Estimated by a model fitted to DFT

Formula, Method, Remark, Result
Pm3̄m RuAl(110) deposited on Pm3̄m CoAl(110), surrogate r²SCAN+rVV10, -, separation work 4.19 J/m²
Al₃Sc(111) on top of caesium chloride-structured RuSi(110), surrogate r²SCAN+rVV10, "this method has passed no lab check, and failed one on pairs that react", ideal work of separation (W_sep) 2.98 J/m²